A fitted model's guesses (not first-principles results):

We ran ML-HSE06 on C3H5N2LiO4S (P21/c) and found that its predicted band gap is 6.5 eV.
When Ca2FeF6 (P21/c) is calculated with ML-HSE06, the predicted band gap is 4.3 eV.
We ran ML-HSEsol on SrCu4O3 (I-4) and found that its predicted band gap is 2.3 eV.
When LaBiRu2O7 (Imma) is calculated with ML-HSE06, the predicted band gap is 1.0 eV.